* Ta3C2S2 (P-3m1), neutral S monovacancy, sulfur-rich environment: ML-r²SCAN+rVV10 formation energy E_f 2.96 eV
* P63/mmc C(0001) on R-3m Ba3Nb2O8(0001): ML-r²SCAN+rVV10 with HSE06 band edges (remark: this method failed a lab check) Schottky barrier to the conduction band 4.84 eV
* Cu2AsPO7 (Cm): ML-r²SCAN bulk elastic modulus 95 GPa
* Na2SrZnAs2 (Pmc2_1), Zn_Na–Na_Zn double antisite, charge: 0: ML-r²SCAN site-exchange energy for two neighboring atoms 1.17 eV
* WIr3 contact to AlP (001): ML-r²SCAN with HSE06 band edges (remark: this method failed a lab check) Schottky barrier to the conduction band 0.69 eV
* Cs4Rb2Pt3F18 (P3m1): ML-HSE electronic dielectric constant 2.26
* non-crystalline ZrWSi (atomic ratio Zr:W:Si = 77:20:3): ML-r²SCAN (remark: a learned potential made the glass; the modulus is about 15% above a fully relaxed glass's) modulus of elasticity 79 GPa
* scandium sesquisulfide (Sc2S3) (Pbcn): ML-r²SCANh estimated band gap 2.50 eV
* Nb2FePd3 (P6_3/mmc), neutral Pd monovacancy, palladium-rich environment: ML-r²SCAN formation energy E_f 2.19 eV
* YPSe3 (P2_1/c), Se-on-P antisite defect: ML-r²SCAN with HSE06 band edges (remark: further charges may be stable) trap level Et − Ev (+1/0) 1.03 eV
* MnNiPd3Se2O12 (P21/c): ML-r²SCAN r2SCAN-calculated ε_inf 6.96
* Cu3Ag18Pd4Au2 (C2/m): ML-r²SCAN formation enthalpy -0.03 eV/atom
* Ta3Sr on amorphous HfSiO4: ML-r²SCAN (remark: a learned potential made the glass; this method failed a lab check) metal gate effective work function 3.65 eV
* In3Mo2S7 (P-6): ML-HSE estimated band gap 1.42 eV
* Be2SiON2 (Pmc2_1), Be_Si–Si_Be double antisite, charge: 0: ML-r²SCAN site-exchange energy for two neighboring atoms 1.66 eV
* SrTiO3/CaHfO3 heterojunction, pseudomorphic on GdScO3(001): an ML model of a dielectric-dependent hybrid + spin-orbit coupling (remark: this method failed a lab check) conduction band offset of CaHfO3 with respect to SrTiO3 2.60 eV